Properties predicted by machine learning for known or invented materials

When glassy S-Ge-La (27 at.% Ge and 25 at.% La, balance S) is calculated with ML-r²SCAN (remark: a learned potential made the glass), the static dielectric constant ε0 is 22.
When NiSi on AlN(0001) is calculated with ML-r²SCAN, the interfacial energy per unit area (γ_int) is 2.2 J/m².